crystal; method; remark; effective work function [eV]
crystalline PtC/a-ZrO₂ interface, with 2 interfacial O atoms per nm²; ML-r²SCAN; "a learned potential made the glass; this method failed a lab check"; 4.69
BeSr/a-Al₂O₃ interface; ML-r²SCAN; "a learned potential made the glass; this method failed a lab check"; 3.24
crystalline YHf on amorphous Al2O3; ML-r²SCAN; "a learned potential made the glass; this method failed a lab check"; 3.34
TiZn/a-Al₂O₃ interface; ML-r²SCAN; "a learned potential made the glass; this method failed a lab check"; 3.85